Q: What does ML-r2SCAN with HSE06 band edges give for a substitutional Al impurity at the Zn site (Al_Zn) in ordered ZnGe0.5Sn0.5P2 (I-4, No. 82) (remark: further charges may be stable)?
A: The donor level (+/0) above E_v is 1.76 eV.

Task: estimate the ML-r2SCAN+rVV10 with HSE06 band edges result for a substitutional I impurity at the Te site (I_Te) in InAlTe3 (Cc, No. 9) (remark: further charges may be stable).
Answer: donor level (+/0) above E_v 1.29 eV

Q: What does ML-HSE06 give for a substitutional Cl impurity at the O site (Cl_O) in columbite-type ZnV2O6 (remark: further charges may be stable)?
A: The donor level (+/0) above E_v is 2.27 eV.

Q: What does ML-HSE06 give for a substitutional Au impurity at the Cd site (Au_Cd) in CdS (Fm-3m, No. 225) (remark: further charges may be stable)?
A: The donor level (+/0) above E_v is 0.79 eV.

Q: What does ML-DD-RSH-CAM give for a substitutional Si impurity at the Al site (Si_Al) in ordered Ga0.5Al0.5N (Pmc21, No. 26) (remark: further charges may be stable)?
A: The donor level (+/0) above E_v is 5.05 eV.

Task: estimate the ML-HSE06 result for a substitutional O impurity at the Sb site (O_Sb) in Sr3AlSb3 (Cmce, No. 64) (remark: further charges may be stable).
Answer: donor level (+/0) above E_v 0.92 eV

Q: What does ML-HSE06 give for Zr on Sc's site in CaAgScS3 (P21/m) (remark: further charges may be stable)?
A: The donor level (+/0) above E_v is 1.44 eV.

Task: estimate the ML-r2SCAN with HSE06 band edges result for a Sb antisite on the In site (Sb_In) in InSbO4 (P2/c, No. 13) (remark: further charges may be stable).
Answer: donor level (+/0) above E_v 2.97 eV

Task: estimate the ML-r2SCAN with HSE06 band edges result for a Sc antisite on the Y site (Sc_Y) in Y2ScZrO5N (P-6m2, No. 187) (remark: further charges may be stable).
Answer: donor level (+/0) above E_v 0.43 eV

Q: What does ML-r2SCAN with HSE06 band edges give for a substitutional C impurity at the O site (C_O) in Zr2WO4(PO4)2 (Pbcn, No. 60) (remark: further charges may be stable)?
A: The donor level (+/0) above E_v is 2.84 eV.

Task: estimate the ML-r2SCAN+rVV10 with HSE06 band edges result for a substitutional Ag impurity at the As site (Ag_As) in As2Se3 (C2/m, No. 12) (remark: further charges may be stable).
Answer: donor level (+/0) above E_v 0.13 eV

Task: estimate the ML-DD-RSH-CAM result for Bi vacancy in Ba2MgBiAs (Cmc21) (remark: further charges may be stable).
Answer: donor level (+/0) above E_v 1.21 eV

Q: What does ML-HSE06 give for a substitutional Sn impurity at the As site (Sn_As) in Sr2MgAs2 (Cmc21, No. 36) (remark: further charges may be stable)?
A: The donor level (+/0) above E_v is 0.18 eV.

Q: What does ML-HSE06 give for a K antisite on the Ta site (K_Ta) in ordered KTa0.5Nb0.5O3 (R3, No. 146) (remark: further charges may be stable)?
A: The donor level (+/0) above E_v is 1.43 eV.

Q: What does ML-HSE06 give for a Hf antisite on the Ba site (Hf_Ba) in BaHf(BO3)2 (R-3c, No. 167) (remark: further charges may be stable)?
A: The donor level (+/0) above E_v is 4.75 eV.

Task: estimate the ML-HSE06 result for F on O's site in Ge(SO3)2 (P21/c) (remark: further charges may be stable).
Answer: donor level (+/0) above E_v 2.49 eV